Estimated by a model fitted to DFT

crystal, functional, remark, result
MoO2 (010) (P21/c)/Pd2Si (0001) (P-62m) stack, surrogate r2SCAN+rVV10, -, work per unit area to separate the interface into two free surfaces 1.46 J/m^2
Pnma PdSi(011) on C2/m NbSb2(20-1), surrogate r2SCAN+rVV10, -, work per unit area to separate the interface into two free surfaces 1.62 J/m^2
FeSn (10-10) (P6/mmm)/TaS2 (0001) (P63/mmc) stack, surrogate r2SCAN+rVV10, -, work per unit area to separate the interface into two free surfaces 1.15 J/m^2
Bi12GeO20 (100) (I23)/NaI (100) (Fm-3m) stack, surrogate r2SCAN+rVV10, -, work per unit area to separate the interface into two free surfaces 0.43 J/m^2
Sr (111) deposited on TiSi (110), surrogate r2SCAN+rVV10, "this method has passed no lab check, and failed one on pairs that react", reversible work per unit area to separate the interface into two free surfaces 1.68 J/m^2
GeS2 (001) (P21/c)/Sr2NBr (0001) (R-3m) stack, surrogate r2SCAN+rVV10, -, work per unit area to separate the interface into two free surfaces 0.15 J/m^2
Ti8C5 (01-12) (R-3m)/CdSe (100) (F-43m) stack, surrogate r2SCAN+rVV10, this method failed a lab check: work of separation, work per unit area to separate the interface into two free surfaces 2.31 J/m^2
NbGe2 (0001) (P6222)/CdS (0001)A (P63mc) stack, surrogate r2SCAN+rVV10, this method failed a lab check: work of separation, work per unit area to separate the interface into two free surfaces 1.22 J/m^2
Ni3Sn4 (001) (C2/m)/BaMg2Sb2 (0001) (P-3m1) stack, surrogate r2SCAN+rVV10, this method failed a lab check: work of separation, work per unit area to separate the interface into two free surfaces 1 J/m^2
Mo (110) (Im-3m)/PdSb2 (110) (Pa-3) stack, surrogate r2SCAN+rVV10, -, work per unit area to separate the interface into two free surfaces 3.27 J/m^2
Ni2In3 (01-11) (P-3m1)/Co (110) (Fm-3m) stack, surrogate r2SCAN+rVV10, -, work per unit area to separate the interface into two free surfaces 2.7 J/m^2
Pnma Co2Si(001) on Cmcm FeAl6(001), surrogate r2SCAN+rVV10, -, work per unit area to separate the interface into two free surfaces 3.77 J/m^2